Machine-learning estimates, not calculations

InTe(111) [Fm3̄m]/PdCu₃(111) [Pm3̄m] interface / estimated r²SCAN+rVV10 / work of separation: 1.8 J/m²
NiB(010) [Cmcm]/V₃Sb(110) [Pm3̄n] interface / estimated r²SCAN+rVV10 / work of separation: 4.3 J/m²
Ti₃Al(101̄0) [P6₃/mmc]/ZrC(100) [Fm3̄m] interface / estimated r²SCAN+rVV10 / work of separation: 3 J/m²
Sn(100) [I4₁/amd]/CsF(110) [Fm3̄m] interface / estimated r²SCAN+rVV10 (remark: this method failed a lab check: work of separation) / work of separation: 0.4 J/m²
Fm-3m YSb(100) on Fm-3m VN(100) / estimated r²SCAN+rVV10 / work of separation: 1 J/m²
Bi₂Ru₂O₇(110) [Fd3̄m]/Bi₄Ge₃O₁₂(110) [I4̄3d] interface / estimated r²SCAN+rVV10 (remark: this method failed a lab check: work of separation) / work of separation: 1.4 J/m²
K₂PtCl₄(201) [P4/mmm]/LiCl(100) [Fm3̄m] interface / estimated r²SCAN+rVV10 / work of separation: 0.2 J/m²
HoTe(100) [Fm3̄m]/SnO(001) [P4/nmm] interface / estimated r²SCAN+rVV10 (remark: this method failed a lab check: work of separation) / work of separation: 0.6 J/m²
OsP₂(010) [Pnnm]/LaYO₃(110) [Pnma] interface / estimated r²SCAN+rVV10 / work of separation: 1.6 J/m²
R-3m PtTe(0001) on P42/mnm MnF2(110) / estimated r²SCAN+rVV10 (remark: this method failed a lab check: work of separation) / work of separation: 0.3 J/m²
Pm-3n V3Sn(100) on P63/mmc AuSn(10-11) / estimated r²SCAN+rVV10 / work of separation: 2.6 J/m²
Zr₃O(101̄1) [R3̄c]/MnPt(001) [P4/mmm] interface / estimated r²SCAN+rVV10 / work of separation: 3.6 J/m²